Output of a DFT surrogate for possibly hypothetical materials (not simulated directly):

Calculations on the V/3C-SiC(110) interface with ML-r²SCAN with HSE06 band edges (remark: this method failed a lab check) yield a φBn of 0.27 eV.